Estimates for ideal, clean interfaces

Pm-3m ScPt(110) deposited on Pmmn RuB2(110) by ML-r2SCAN+rVV10 => work of separation 3.8 J m⁻²
Pm-3m TbMg(111) on P-6m2 ZrTe(10-10) by ML-r2SCAN+rVV10 => work of separation 1.7 J m⁻²
Fm-3m HoN(100) on Pnna GeAsSe(001) by ML-r2SCAN+rVV10 => work of separation 0.5 J m⁻²
P4132 Nb3Al2C(100) deposited on P-421m AgYTe2(001) by ML-r2SCAN+rVV10 (remark: this method failed a lab check: work of separation) => work of separation 1.7 J m⁻²
Pm-3m LaZn(110) deposited on P42/mnm ZnF2(100) by ML-r2SCAN+rVV10 (remark: this method failed a lab check: work of separation) => work of separation 2.5 J m⁻²
Fd-3m ZrMo2(110) deposited on Ama2 Sr2GeSe4(010) by ML-r2SCAN+rVV10 (remark: this method failed a lab check: work of separation) => work of separation 2 J m⁻²
Pm-3m LaCd(110) deposited on P63/mmc InGaO3(11-20) by ML-r2SCAN+rVV10 (remark: this method failed a lab check: work of separation) => work of separation 2.8 J m⁻²
Pm-3m BaMoO3(100) deposited on R-3m Bi(0001) by ML-r2SCAN+rVV10 => work of separation 0.8 J m⁻²
I4/mmm Rb2HgO2(001) on I-4 Cu2ZnSnSe4(100) by ML-r2SCAN+rVV10 => work of separation 0.3 J m⁻²
Fm-3m MgO(100) on P4/nmm ThOSe(001) by ML-r2SCAN+rVV10 => work of separation 0.4 J m⁻²
P42/n Nb3Si(100) deposited on Im-3m Mo(100) by ML-r2SCAN+rVV10 => work of separation 4.8 J m⁻²
Im-3m Ir3Ge7(110) on Pnnm CaCl2(010) by ML-r2SCAN+rVV10 (remark: this method failed a lab check: work of separation) => work of separation 0.8 J m⁻²
P-43m Cu3TaSe4(100) deposited on P42/nmc HfO2(001) by ML-r2SCAN+rVV10 => work of separation 0.6 J m⁻²
Fd-3m HfW2(100) on Fd-3m YRh2(100) by ML-r2SCAN+rVV10 => work of separation 5.9 J m⁻²
Imm2 Cu2GeTe3(010) deposited on R-3m CaCN2(01-12) by ML-r2SCAN+rVV10 (remark: this method failed a lab check: work of separation) => work of separation 0.3 J m⁻²
Ca(111) on V-terminated SrVO3(001) by ML-r2SCAN+rVV10 (remark: this method has passed no lab check, and failed one on pairs that react) => work of separation 2.7 J m⁻²
P6422 TaSi2(0001) deposited on Pm-3m RuAl(111) by ML-r2SCAN+rVV10 => work of separation 5.3 J m⁻²
P63/mmc MoSe2(0001) deposited on Fm-3m PbS(111) by ML-r2SCAN+rVV10 => work of separation 0.3 J m⁻²
Fd-3m HfMo2(111) deposited on Pnnm NiSb2(101) by ML-r2SCAN+rVV10 => work of separation 3.3 J m⁻²
Pm-3m PrHg(111) deposited on Fm-3m RbBr(110) by ML-r2SCAN+rVV10 (remark: this method failed a lab check: work of separation) => work of separation 0.5 J m⁻²
I4/mcm Ir3Si(110) on Pm-3m MgPd(111) by ML-r2SCAN+rVV10 => work of separation 3.5 J m⁻²
I-42d ZnSnAs2(100) deposited on I4/mmm Ba2PbO4(001) by ML-r2SCAN+rVV10 => work of separation 1 J m⁻²
Ce(111) on Ta2Si(101) by ML-r2SCAN+rVV10 (remark: this method has passed no lab check, and failed one on pairs that react) => work of separation 3.2 J m⁻²
Pa-3 PdAs2(100) on Fm-3m Ag(100) by ML-r2SCAN+rVV10 => work of separation 1.7 J m⁻²